Machine-learning estimates, not calculations

crystal; method; interface separation energy [J/m²]
hexagonal molybdenum ditelluride (0001) with a half-Heusler HoNiSb(110) overlayer; ML-r²SCAN+rVV10; 0.77